Q: What does ML-RPBE give for the (010) surface of Sc2VRu3 in Cmmm?
A: The E<sub>ad</sub> of H using RPBE is -0.92 eV.

Task: estimate the ML-r²SCAN result for the (100) facet of LaPd<sub>2</sub>Ge in Pnma.
Answer: E<sub>ads</sub>(C) from r2SCAN 2.87 eV

Q: What does an ML model of the study of adsorption in HSE06+D4 (starting from r2SCAN's structures) give for the (310) facet of La<sub>2</sub>ZnGa in Cmc2<sub>1</sub>?
A: The ΔE<sub>ads</sub>(NH<sub>3</sub>) at the HSE06-D4 level is -0.98 eV.

Q: What does ML-RPBE give for the (02-21) facet of BeInAsTe in R3m?
A: The E<sub>ad</sub> of N using RPBE is 0.99 eV.

Task: estimate the ML-RPBE result for the (0001) surface of SmCuO2 in R-3m.
Answer: E<sub>ad</sub> of N using RPBE 1.91 eV

Task: estimate the ML model of the study of adsorption in HSE06+D4 (starting from r2SCAN+rVV10's structures) result for the (116) facet of Ca<sub>2</sub>Sc<sub>2</sub>Bi<sub>2</sub>P in I4/mmm.
Answer: energy change on oxygen adsorption using the HSE06 hybrid functional with Grimme's D4 dispersion -2.46 eV

Task: estimate the ML-r²SCAN result for the (0001) facet of SrGeTeO<sub>6</sub> in P312.
Answer: E<sub>ads</sub>(F) from r2SCAN 1.49 eV

Q: What does ML-r²SCAN give for the (201) facet of Th<sub>2</sub>AuP<sub>10</sub> in Pbam?
A: The E<sub>ads</sub>(O) from r2SCAN is -1.19 eV.

Task: estimate the ML-RPBE result for the (104) surface of Mg3CrRh4 in P4/mmm.
Answer: E<sub>ad</sub> of H using RPBE -0.70 eV

Task: estimate the ML-RPBE result for the (110) facet of ErV<sub>2</sub>Al<sub>20</sub> in Fd-3m.
Answer: E<sub>ads</sub> of CO (RPBE) -1.35 eV

Task: estimate the ML-RPBE result for the (001) facet of V<sub>3</sub>B<sub>4</sub> in I4/mmm.
Answer: E<sub>ads</sub> of OH (RPBE) -0.99 eV

Task: estimate the ML-r²SCAN result for the (100) surface of Pd2Zn6Al in C2/m.
Answer: E<sub>ads</sub>(H) from r2SCAN 0.04 eV

Q: What does ML-RPBE give for the (101) facet of ScAuSi in Pnma?
A: The E<sub>ad</sub> of H using RPBE is -0.35 eV.

Q: What does an ML model of the study of adsorption in HSE06+D4 (starting from r2SCAN+rVV10's structures) give for the (20-21) facet of Mn<sub>6</sub>Ga<sub>2</sub>Co<sub>5</sub>SiGe in P-6m2?
A: The ΔE<sub>ads</sub>(CO) at the HSE06-D4 level is -2.16 eV.

Task: estimate the ML-r²SCAN result for the (001) facet of HfTiCu in P4/nmm.
Answer: E<sub>ads</sub>(S) from r2SCAN -3.88 eV

Task: estimate the ML-RPBE result for the (11-21) facet of LuPtGe in P-62m.
Answer: E<sub>ads</sub> of CH<sub>3</sub> (RPBE) 0.60 eV

Task: estimate the ML-RPBE result for the (20-21) facet of Ce<sub>2</sub>Mg<sub>15</sub>Zn<sub>3</sub>Sn<sub>6</sub>Ge<sub>12</sub> in P6<sub>3</sub>/mmc.
Answer: E<sub>ad</sub> of N using RPBE -0.25 eV

Task: estimate the ML-RPBE result for the (102) facet of SrZn<sub>3</sub>Te<sub>4</sub> in I-42m.
Answer: E<sub>ad</sub> of H using RPBE 1.34 eV

Q: What does ML-RPBE give for the (100) facet of AmP in Fm-3m?
A: The E<sub>ad</sub> of H using RPBE is 0.00 eV.

Q: What does ML-RPBE give for the (11-20) facet of Pr<sub>5</sub>Ru<sub>19</sub>P<sub>12</sub> in P-62m?
A: The E<sub>ads</sub> of CO (RPBE) is -2.16 eV.

Task: estimate the ML-RPBE result for the (110) facet of LiIrAl<sub>2</sub> in Cmcm.
Answer: E<sub>ad</sub> of O using RPBE -1.44 eV

Task: estimate the ML-RPBE result for the (100) facet of NiZr<sub>3</sub>As<sub>4</sub> in Pm-3m.
Answer: E<sub>ads</sub> of CO (RPBE) -1.02 eV

Task: estimate the ML-RPBE result for the (111) facet of TaCo<sub>6</sub>Sc in Fm-3m.
Answer: E<sub>ad</sub> of N using RPBE -1.23 eV

Task: estimate the ML model of the study of adsorption in HSE06+D4 (starting from r2SCAN's structures) result for the (10-10) facet of Sc<sub>3</sub>Ti<sub>4</sub>BeAl<sub>3</sub>Si<sub>2</sub>Mo in P3m1.
Answer: ΔE<sub>ads</sub>(CH<sub>3</sub>) at the HSE06-D4 level -0.43 eV